# Learned estimates of DFT results for materials that may not exist (not calculations)

compound, theory, remark, result
GeSiTeS glass (atomic ratio Ge:Si:Te:S = 29:12:40:19), ML-HSE06 hybrid DFT, a learned potential made the glass, estimated bandgap energy with band tails omitted 1.64 eV
"Si–Sr–Mg–O glass (18.4 at.% Si, 17.1 at.% Sr, 5.3 at.% Mg and 59.2 at.% O)", ML-HSE06 hybrid DFT, a learned potential made the glass, estimated gap with tail states 5.29 eV
amorphous Ge23Lu12Ga10Se55, ML-HSE06 hybrid DFT, a learned potential made the glass, estimated bandgap energy with band tails omitted 2.36 eV
amorphous Ga19S81, ML-HSE06 hybrid DFT, a learned potential made the glass, estimated bandgap energy with band tails omitted 2.35 eV
GeAsS glass (atomic ratio Ge:As:S = 32:21:47), ML-HSE06 hybrid DFT, a learned potential made the glass, estimated bandgap energy with band tails omitted 2.21 eV
AsTe glass (atomic ratio As:Te = 55:45), ML-HSE06 hybrid DFT, a learned potential made the glass, estimated bandgap energy with band tails omitted 1.36 eV
"Si–La–Zr–O glass (19 at.% Si, 14.7 at.% La, 2.1 at.% Zr and 64.2 at.% O)", ML-r2SCAN meta-GGA, a learned potential made the glass, estimated gap with tail states 4.48 eV
GaGeTe glass (atomic ratio Ga:Ge:Te = 33:28:39), ML-HSE06 hybrid DFT, a learned potential made the glass, estimated bandgap energy with band tails omitted 1.62 eV
amorphous Al97Ca3 oxynitride with 37% N, ML-HSE06 hybrid DFT, a learned potential made the glass, estimated gap with tail states 3.79 eV
amorphous Al57Y43 oxide, ML-HSE06 hybrid DFT, a learned potential made the glass, estimated gap with tail states 5.19 eV
GeSiSe glass (atomic ratio Ge:Si:Se = 5:7:88), ML-HSE06 hybrid DFT, a learned potential made the glass, estimated bandgap energy with band tails omitted 2.35 eV
"Ta–Al–Si–O glass (16.4 at.% Ta, 13.5 at.% Al, 3 at.% Si and 67.2 at.% O)", ML-r2SCAN meta-GGA, a learned potential made the glass, estimated gap with tail states 3.75 eV
AsSbSe glass (atomic ratio As:Sb:Se = 62:18:20), ML-r2SCAN+D3, a learned potential made the glass, estimated bandgap energy with band tails omitted 1.23 eV
GeSiSe glass (atomic ratio Ge:Si:Se = 36:18:46), ML-HSE06 hybrid DFT, a learned potential made the glass, estimated bandgap energy with band tails omitted 1.86 eV
"Si–Sr–O–N glass (28.6 at.% Si, 11.7 at.% Sr, 41.2 at.% O and 18.5 at.% N)", ML-r2SCAN meta-GGA, a learned potential made the glass, estimated gap with tail states 3.38 eV
"Al–Ti–O glass (35.8 at.% Al, 3.5 at.% Ti and 60.7 at.% O)", ML-r2SCAN meta-GGA, a learned potential made the glass, estimated gap with tail states 3.19 eV
amorphous La64Mg22Se14 oxide, ML-r2SCAN meta-GGA, a learned potential made the glass, estimated gap with tail states 3.55 eV
amorphous Si62Al24La14 oxynitride with 20% N, ML-r2SCAN meta-GGA, a learned potential made the glass, estimated gap with tail states 3.48 eV
AlSe glass (atomic ratio Al:Se = 11:89), ML-r2SCAN+D3, a learned potential made the glass, estimated bandgap energy with band tails omitted 1.50 eV
"Ti–Si–O–N glass (21.8 at.% Ti, 15.2 at.% Si, 40.9 at.% O and 22 at.% N)", ML-r2SCAN meta-GGA, a learned potential made the glass, estimated gap with tail states 1.93 eV
"Si–Sc–Ta–O–N glass (22.3 at.% Si, 13.4 at.% Sc, 2.7 at.% Ta, 41.9 at.% O and 19.7 at.% N)", ML-HSE06 hybrid DFT, a learned potential made the glass, estimated gap with tail states 4.09 eV
"Mg–Si–O glass (22 at.% Mg, 18.7 at.% Si and 59.3 at.% O)", ML-r2SCAN meta-GGA, a learned potential made the glass, estimated gap with tail states 4.23 eV
"Al–Si–O glass (30.8 at.% Al, 7.7 at.% Si and 61.5 at.% O)", ML-HSE06 hybrid DFT, a learned potential made the glass, estimated gap with tail states 5.41 eV
AsSeS glass (atomic ratio As:Se:S = 22:41:37), ML-r2SCAN+D3, a learned potential made the glass, estimated bandgap energy with band tails omitted 1.84 eV
"Si–Al–Nb–O glass (17.1 at.% Si, 13.6 at.% Al, 4.2 at.% Nb and 65.1 at.% O)", ML-r2SCAN meta-GGA, a learned potential made the glass, estimated gap with tail states 3.37 eV
"Al–Si–La–O glass (13.1 at.% Al, 12.7 at.% Si, 11.6 at.% La and 62.5 at.% O)", ML-r2SCAN meta-GGA, a learned potential made the glass, estimated gap with tail states 4.38 eV
SiAsSeS glass (atomic ratio Si:As:Se:S = 8:45:12:35), ML-r2SCAN+D3, a learned potential made the glass, estimated bandgap energy with band tails omitted 1.89 eV
TaSiS glass (atomic ratio Ta:Si:S = 35:6:59), ML-HSE06 hybrid DFT, a learned potential made the glass, estimated bandgap energy with band tails omitted 2.79 eV
amorphous As37Te54Se9, ML-HSE06 hybrid DFT, a learned potential made the glass, estimated bandgap energy with band tails omitted 1.39 eV
"Si–Sr–Ti–O–N glass (23.2 at.% Si, 16.2 at.% Sr, 2.1 at.% Ti, 42.2 at.% O and 16.4 at.% N)", ML-r2SCAN meta-GGA, a learned potential made the glass, estimated gap with tail states 2.69 eV
AsTe glass (atomic ratio As:Te = 15:85), ML-HSE06 hybrid DFT, a learned potential made the glass, estimated bandgap energy with band tails omitted 1.14 eV
GeSiSbSe glass (atomic ratio Ge:Si:Sb:Se = 37:19:9:35), ML-HSE06 hybrid DFT, a learned potential made the glass, estimated bandgap energy with band tails omitted 1.65 eV